- film of CuAu(101) on rutile-structured GeO₂(101): ML-r2SCAN+rVV10 (remark: this method failed a lab check) W_sep 1.2 J m-2
- orthorhombic Y₂Te₃ in Fddd, neutral Te vacancy defect (v(Te)), Te-rich: ML-r2SCAN+rVV10 formation energy 3.8 eV
- monoclinic Pt₃CoV(201̄) in C2/c: ML-r²SCAN E_surf 2.1 J m-2
- monolayer SnSe on 1T-TaS2: ML-r2SCAN+rVV10 unrelaxed W_sep 0.4 J m-2